None of the values below was calculated or measured; each is a machine-learned estimate of what the named method would yield. Some random noise has been added.

Estimated r2SCAN+rVV10 relaxed film-substrate work of separation for an overlayer of Y(0001) on β-YF3-type YF3(010) with 10.8 atoms/nm² of S at the buried interface (remark: this method failed a lab check: a work of adhesion's change between two substrates): 0.6 J/m².
If estimated r2SCAN+rVV10 is used for an overlayer of In(101) on Sr-ended SrMoO3(001) (cubic perovskite structure) with O at an areal density of 11.5 nm^-2 at the buried interface (remark: this method has passed no lab check, and failed one on pairs that react), the resulting interfacial work of separation is 1.6 J/m2.
Our estimated r2SCAN estimate of the relaxed film-substrate work of separation for the Ga(010)/fluorite-type NiSi2(110) interface after the addition of 10.8 C atoms per square nanometre (remark: not checked against measurements) is about 1.00 J/m².
For a system consisting of a film of In(101) on Nb-ended NbB2(0001) (aluminium diboride structure) with C at a coverage of 0.50 ML at the interface (remark: this method has passed no lab check, and failed one on pairs that react), the estimated r2SCAN+rVV10 relaxed separation energy per unit area is 2.30 J/m2.
For a system consisting of an interface holding 10.3 H atoms per square nanometre between Ir(111) and anti-CdI2-type Ta2C(0001) (remark: this method has passed no lab check, and failed one on pairs that react), the estimated r2SCAN+rVV10 relaxed work of separation (cost per unit area of detaching the film, with the impurity on the more favourable face) is 4.02 J/m².
Method: estimated r2SCAN; property: film-substrate work of separation (including relaxation, with the impurity remaining on the surface where it is more stable); structure: the Ni(111)/rhombohedral trifluoride-type AlF3(11-20) interface after the addition of S at an areal density of 14.4 nm^-2 (remark: not checked against measurements); value: 0.1 J/m².
The work of separation for an overlayer of Ti(0001) on bismite-type Bi2O3(-101) with H at a dose of 9.1e14 cm^-2 at the buried interface (remark: not checked against measurements), according to estimated r2SCAN, is 3.7 J/m².
In this work, the work of separation (relaxed, with the impurity staying on whichever surface gives the lower energy) for a layer of Cu(111) on a substrate of corundum-type Al2O3(11-20) with a sheet density of 8.4e14 O atoms per cm² sandwiched between them (remark: not checked against measurements) at the estimated r2SCAN level is about 1.6 J/m2.
Applied to fluorite-type SrF2(110) coated with Ru(0001), with 8.5 atoms of Si per square nanometre at the boundary (remark: this method failed a lab check: a work of adhesion's change between two substrates), estimated r2SCAN+rVV10 gives the relaxed film-substrate work of separation as about 0.68 J/m2.
Based on estimated r2SCAN, the work of separation (relaxed, with the impurity staying on whichever surface gives the lower energy) for Ir(001) on pseudobrookite-type Ta3N5(011) with C at 3/4 monolayer coverage where the two meet (remark: not checked against measurements) is estimated at 1.5 J/m2.
The estimated r2SCAN+rVV10 film-substrate work of separation (including relaxation, with the impurity remaining on the surface where it is more stable) for the interface between In(101) and Ta-ended ε-Fe2N-type Ta2N(0001) containing Zr at a dose of 8.3e14 cm^-2 (remark: this method has passed no lab check, and failed one on pairs that react) is about 2.8 J/m2.
For the Fe(110)/rock salt-type HfC(001) interface after the addition of an amount of B equivalent to 0.46 ML (remark: not checked against measurements), the estimated r2SCAN relaxed work of separation (cost per unit area of detaching the film, with the impurity on the more favourable face) is about 3.4 J/m2.
Entry for an interface holding O at an areal density of 2.4 nm^-2 between NiAl(110) and Sc-ended aluminium diboride-type ScB2(11-21) (remark: this method has passed no lab check, and failed one on pairs that react): estimated r2SCAN+rVV10 relaxed separation work (lower of the values for leaving the impurity on the film or on the substrate) = 1.6 J/m2.
Estimated r2SCAN relaxed interfacial work of separation for an interface holding an amount of H equivalent to 1/3 ML between CuAu(101) and SnO2(101) (rutile structure) (remark: not checked against measurements): 0.52 J/m².
Our estimated r2SCAN estimate of the work of separation (relaxed, with the impurity staying on whichever surface gives the lower energy) for K(110) bonded to rock salt-type MgO(110) with an amount of H equivalent to 1.33 ML in between (remark: not checked against measurements) is about 1.2 J/m2.
Applied to the RuAl(110)/MoB(112) (α-MoB structure) junction incorporating 2.6e14 atoms/cm² of Al (remark: not checked against measurements), estimated r2SCAN gives the film-substrate work of separation (including relaxation, with the impurity remaining on the surface where it is more stable) as 3.2 J/m2.
